Predictions of a model fitted to DFT for real and hypothetical materials (not calculations)

We ran ML-r2SCAN on Sr3CeTh2N6 in C2/m, no. 12 and found that its valence-band hole effective mass is 1.02 m₀.
When C6H12N2S2 in P2_1/c, no. 14 is calculated with ML-r²SCAN+rVV10, the valence-band hole effective mass is 5.1 m₀.
When C18H26Br2O20Yb2 in P-1 is calculated with ML-r²SCAN+rVV10, the valence-band hole effective mass is 10.0 m₀.
We ran ML-r2SCAN on Rb8As2Te in Immm, no. 71 and found that its valence-band hole effective mass is 3.06 m₀.
We ran ML-r²SCAN+rVV10 on AgSn2PSe4 in I222 and found that its valence-band hole effective mass is 0.43 m₀.
When SrSnV2WO11 in Pc, no. 7 is calculated with an ML model of a calculation of effective masses (r²SCAN on HSE06's structure, without spin-orbit coupling), the average effective mass of holes is 6.2 m₀.
When Na3Tm3Ge4 in Pa-3 is calculated with ML-r2SCAN, the valence-band hole effective mass is 1.27 m₀.
When Ca6HfS8 in Fm-3m, no. 225 is calculated with ML-r²SCAN+rVV10, the valence-band hole effective mass is 1.11 m₀.
When RaBeAsF in P4/nmm, no. 129 is calculated with ML-r2SCAN, the valence-band hole effective mass is 0.56 m₀.
We ran ML-r2SCAN on PbSO3 in P21/m and found that its valence-band hole effective mass is 1.64 m₀.
We ran ML-r²SCAN+rVV10 on ordered BaBr1.5Cl0.5 in P-4m2, no. 115 and found that its valence-band hole effective mass is 2.17 m₀.
When C12H12Cl2GaP in P21 is calculated with ML-r²SCAN+rVV10, the valence-band hole effective mass is 7.3 m₀.
When CuHgSeBr in P212121 is calculated with ML-r²SCAN+rVV10, the valence-band hole effective mass is 2.06 m₀.
When Cs3TaTeSe3 in R3m, no. 160 is calculated with ML-r²SCAN+rVV10, the valence-band hole effective mass is 2.22 m₀.
We ran ML-r²SCAN+rVV10 on NbSe2IBr in P-1, no. 2 and found that its valence-band hole effective mass is 2.42 m₀.
When RbCaMnCl5 in C2/c, no. 15 is calculated with ML-r²SCAN+U+rVV10, the valence-band hole effective mass is 6.6 m₀.
When BaSrMg2Se4 in Cmcm is calculated with ML-r²SCAN+rVV10, the valence-band hole effective mass is 0.94 m₀.
When Sr4Fe6CO15 in P-1 is calculated with ML-r2SCAN, the valence-band hole effective mass is 9.0 m₀.
When Ag4ZrSe4 in I-42m, no. 121 is calculated with ML-r²SCAN+rVV10, the valence-band hole effective mass is 1.40 m₀.
When K2SnBr6 in I4/m, no. 87 is calculated with ML-r²SCAN+rVV10, the valence-band hole effective mass is 1.85 m₀.
When NaIn2CrF6 in Fm-3m, no. 225 is calculated with ML-r²SCAN+U, the valence-band hole effective mass is 3.22 m₀.
When Mo2W3Se10 in P-6m2 is calculated with ML-r²SCAN+rVV10, the valence-band hole effective mass is 1.09 m₀.
We ran ML-r2SCAN on Li2LaAlPbS6 in P-1, no. 2 and found that its valence-band hole effective mass is 1.34 m₀.
When Rb2Np2Si2PbSe8 in P2_1, no. 4 is calculated with ML-r²SCAN+rVV10, the valence-band hole effective mass is 8.5 m₀.
When Si2Se3 in P-1 is calculated with ML-r²SCAN+rVV10, the valence-band hole effective mass is 1.82 m₀.
When VCrSi2SnRuO12 in P4_2nm, no. 102 is calculated with ML-r²SCAN+U, the valence-band hole effective mass is 3.8 m₀.
When BaMg2Si2O7 in Cmcm, no. 63 is calculated with ML-r²SCAN+rVV10, the valence-band hole effective mass is 4.3 m₀.
We ran ML-r2SCAN on K2CaMgP2O8 in Pnma, no. 62 and found that its valence-band hole effective mass is 6.0 m₀.
We ran ML-r2SCAN on Sc2Ti4GeO13 in Cm and found that its valence-band hole effective mass is 4.0 m₀.
We ran ML-r2SCAN on Fr2PbO3 in Cmcm, no. 63 and found that its valence-band hole effective mass is 4.8 m₀.
When KNa2AuSe2 in Pnnm, no. 58 is calculated with ML-r2SCAN, the valence-band hole effective mass is 1.87 m₀.
We ran ML-r2SCAN on BaAgRhF6 in P312, no. 149 and found that its valence-band hole effective mass is 25.8 m₀.